Machine-learning estimates for possibly hypothetical materials (not calculations)

Within ML-r2SCAN+rVV10, amorphous Si46Ge28Ti15B11 oxide (remark: a learned potential made the glass) is found to have a Young's modulus (Y) of 51.7 GPa.